Estimates for ideal, clean interfaces

- VN(100) on a MnTe(10-10) substrate: estimated r2SCAN+rVV10 (remark: this method failed a lab check: work of separation) work of separation W_sep 0.59 J m-2